Estimates from a network trained on simulations for possibly hypothetical materials:

compound, space group, functional, plasma frequency [eV]
YbMn10Si2, P-4, ML-r²SCAN, 1.1